According to ML-DFT-r2SCAN, the Ti3AlC2/AlAs(110) metal-semiconductor junction has an interface energy of -0.10 J/m². According to ML-DFT-r2SCAN, the TiTe/Ga2AsSb(110) metal-semiconductor junction has an interface energy of 0.21 J/m².